## In2HoPr2ClO7 (Pnma)
ML-r2SCAN, quasi-harmonic to first order results
r2SCAN-calculated average linear thermal expansivity at T = 300 K: 9.4 10⁻⁶/K

## cobalt containing dissolved magnesium at 450 kelvin
ML-r²SCAN results
Gibbs free energy of grain boundary segregation: -0.55 eV

## Ta5TiC6 (C2/m), (100) surface plane
ML-RPBE results
RPBE adsorption energy of OH: -0.63 eV

## Sr24SnGe7O40 (Imm2), interstitial Sn
ML-r2SCAN with HSE06 band edges results
remark: further charges may be stable
donor level (+1/0) above E_v: 3.22 eV

## Rb2AgO4N (C2/m)
ML-HSE results
estimated band gap: 2.23 eV

## Hf4N5 (Cmmm)
ML-r²SCAN results
enthalpy of formation: -1.87 eV/atom

## In2CaTe4 (R-3m)
ML-r²SCAN results
high-frequency dielectric constant: 7.77

## ZnO(0001)A [P63mc]/NbO2(100) [I41/a]
ML-r2SCAN+rVV10 results
remark: this method failed a lab check
work of separation: 2.03 J m⁻²